Machine-learning estimates, not calculations

## R-3m CaCN2(01-12) on Fm-3m PbS(110)
surrogate r2SCAN+rVV10 results
work of separation: 0.44 J/m²

## hexagonal Cr2AlC(0001) on scheelite-type CaZnF4(112)
surrogate r2SCAN+rVV10 results
remark: this method failed a lab check: work of separation
work of separation: 1.59 J/m²

## TiSi2(111) [Fddd] on tetragonal Zr2Si(001)
surrogate r2SCAN+rVV10 results
work of separation: 3.68 J/m²

## I4/mcm CsN3(100) on Fm-3m CaSe(100)
surrogate r2SCAN+rVV10 results
work of separation: 0.51 J/m²

## Pm-3m ScAl3(110) on F-43m BP(110)
surrogate r2SCAN+rVV10 results
remark: this method failed a lab check: work of separation
work of separation: 2.28 J/m²

## cubic TmAu(111) on trigonal CaMg2Bi2(0001)
surrogate r2SCAN+rVV10 results
remark: this method failed a lab check: work of separation
work of separation: 1.81 J/m²

## tetragonal Fe2B(211) on tetragonal TiAl(110)
surrogate r2SCAN+rVV10 results
work of separation: 4.09 J/m²

## rhombohedral As(0001) on hexagonal Zr5Al3C(10-11)
surrogate r2SCAN+rVV10 results
work of separation: 2.42 J/m²

## pyroxene-type BiGaO3(100) on orthorhombic Sr3GeO(010)
surrogate r2SCAN+rVV10 results
work of separation: 1.51 J/m²

## hexagonal close-packed Os(10-10) on tetragonal KAgO(110)
surrogate r2SCAN+rVV10 results
remark: this method failed a lab check: work of separation
work of separation: 0.9 J/m²

## Fd-3m Ti2C(111) on I4/mmm K2UO4(001)
surrogate r2SCAN+rVV10 results
remark: this method failed a lab check: work of separation
work of separation: 1.94 J/m²

## cubic HoTl(110) on rhombohedral B6P(10-11)
surrogate r2SCAN+rVV10 results
remark: this method failed a lab check: work of separation
work of separation: 2.95 J/m²

## cubic ScAl3(110) on tetragonal Nb3B2(111)
surrogate r2SCAN+rVV10 results
work of separation: 3.5 J/m²

## P63/mmc Co(10-10) on Pm-3m MgAu(110)
surrogate r2SCAN+rVV10 results
work of separation: 2.71 J/m²

## rhombohedral CaPdF6(10-11) on tetragonal RbAlF4(001)
surrogate r2SCAN+rVV10 results
work of separation: 0.36 J/m²

## Fm-3m Co(100) on R-3m Sb2Te2Se(0001)
surrogate r2SCAN+rVV10 results
remark: this method failed a lab check: work of separation
work of separation: 1.84 J/m²

## cubic Ta3Al2C(100) on face-centered cubic Th(110)
surrogate r2SCAN+rVV10 results
work of separation: 3.33 J/m²

## R-3m B13C2(0001) on Pm-3m LaMg(110)
surrogate r2SCAN+rVV10 results
work of separation: 3.26 J/m²

## tetragonal Pt2Si(101) on monoclinic NbSe3(001)
surrogate r2SCAN+rVV10 results
work of separation: 1.09 J/m²

## hexagonal V2AlC(0001) on orthorhombic WP2(021)
surrogate r2SCAN+rVV10 results
work of separation: 3.84 J/m²

## P4/mbm Ta3B2(111) on I4/mmm Pt2Si(100)
surrogate r2SCAN+rVV10 results
work of separation: 4.12 J/m²

## CsCl-type HoRh(100) on rhombohedral YOF(0001)
surrogate r2SCAN+rVV10 results
remark: this method failed a lab check: work of separation
work of separation: 0.9 J/m²

## P4/mmm CuAu(110) on I4/mmm TiGa3(112)
surrogate r2SCAN+rVV10 results
work of separation: 2.54 J/m²

## P42/nmc ZrO2(001) on C2/m ZnV2O6(001)
surrogate r2SCAN+rVV10 results
work of separation: 1.31 J/m²